Rough figures, taken from calculations and perturbed at random

We ran approximate HSE06 on a complex of the Sc_Zr substitutional defect and a single Ti atom replacing Zr at nearest-neighbour separation in monoclinic ZrO2 (P21/c) (remark: the host may rearrange around Sc_Zr–Ti_Zr(+2); the host may rearrange around Sc_Zr(+1)) and found that its pair binding energy (Sc_Zr(+1) + Ti_Zr(+1) → Sc_Zr–Ti_Zr(+2)) is 0.69 eV.